Neither calculated nor measured, every value below is a machine-learned model's estimate of what the named method would find. Some random noise has been added.

Method: estimated HSE06; property: binding energy (positive if they attract) (between neutral defects); structure: a vacancy of O next to interstitial Cu in α-quartz SiO2 (P3221); value: about 3.13 eV.
For the trap binding energy (last interstitial only, all species neutral, positive if trapped) of the complex formed when Hf at an interstitial site joins a monovacancy with three In substituted in its first shell in silicon (Si), estimated HSE06 yields 2.0 eV.
The incremental interstitial binding energy obtained with estimated HSE06 for a vacancy whose nearest neighbours include one Be in diamond-cubic Ge after capturing one O atom in an interstitial position (remark: all defects neutral) is about 2.5 eV.
The estimated HSE06 value of the binding energy (positive if they attract) (between neutral defects) for the C_Ge-N_Ge complex in zinc blende GeSi (F4̄3m, cubic, alloy with ordered site occupancy) is about 0.28 eV.
We report the estimated HSE06 binding energy (neutral pair from neutral constituents, positive = bound) for the Au_Ge–Fe_Ge pair in α-Ge as about 0.17 eV.
When Si substituting for Ge located at the Ge(110)/FeGe (FeSi type) boundary (remark: an idealized interface) is treated with estimated r2SCAN, the interfacial segregation energy (energy at the preferred interface site, taking the semiconductor interior as zero) is -0.3 eV.
Question: For LaSi₂ on SiGe(001) with one Cl atom in an interstitial position at the interface (remark: an idealized interface), what is the interfacial dopant segregation energy in estimated r2SCAN? Answer: -3.25 eV.
[estimated HSE06] The pair dissociation energy (energy needed to split the neutral pair into isolated neutral defects) for Ga on the W sublattice in the first coordination shell of Na on the W sublattice in monolayer WSe₂ is 1.01 eV.
This section concerns a single Ta interstitial at the buried interface of Pt₂Si-covered Si(110) (remark: an idealized interface), whose dopant segregation energy (best interface site relative to the semiconductor interior, negative if the interface is preferred) in estimated r2SCAN is -1.4 eV.
The estimated HSE06 pair binding energy (> 0 is attractive) for neutral pair from neutral constituents for a pair made of oxygen-site chlorine and interstitial sodium in wurtzite zinc oxide (P6<sub>3</sub>mc) is -0.35 eV.
The value we adopt for the estimated r2SCAN relaxed interfacial work of separation of Cu(111)/MnP-structured NiSi(011) with 5.3 atoms/nm² of N between film and substrate (remark: not checked against measurements) is 2.2 J m⁻².
The short answer is that the estimated HSE06 E$_{b}$ (positive = bound) for neutral pair from neutral constituents for the Ba-Zn pair ($\mathrm{Ba_{Si}}$–$\mathrm{Zn_{i}}$) in zinc blende SiGe (F-43m, ordered alloy) is 3.36 eV.
Estimated HSE06 | interstitial Al next to interstitial Cr in zinc-blende SiGe (F-43m, an ordered alloy) | binding energy (positive if they attract) (between neutral defects) | about 0.8 eV
At the estimated HSE06 level, the neutral-interstitial binding energy for a single Pt interstitial held at the SeV cluster in Si-I is about 4.5 eV.
The short answer is that the estimated r2SCAN energy of segregation (dopant at the optimal interface site minus dopant in the semiconductor) for Bi occupying one Ge site at the boundary between Ge(110) and a film of Hf₅Si₃ (remark: an idealized interface) is -1.7 eV.
Entry for Mg on Ge's site next to interstitial W in diamond-cubic Ge (Fd-3m): estimated HSE06 binding energy (positive if they attract) (between neutral defects) = about 2.02 eV.
Estimated relaxed separation work for In(101) bonded to rhombohedral MoB2-structured MoB₂(101̄4) with an amount of N equivalent to 1.30 ML in between (remark: not checked against measurements) (estimated r2SCAN): 1.0 J m⁻².
In the estimated HSE06 description of a gallium–ruthenium defect pair (Ga_Ge–Ruᵢ) in diamond-cubic Ge (Fd3̄m, cubic), the binding energy (positive if they attract) (between neutral defects) is 1.2 eV.
